Crystal & Space group & System & Theory & Specific surface energy [J/m2] \\
\hline
Li$_{2}$YBiTe & P-3m1 & (01-11) surface plane & ML-r2SCAN+D4 & 0.5 \\
HfAl$_{2}$Nb$_{3}$ & Cmmm & (151) surface plane & ML-GGA-PBEsol & 2.2 \\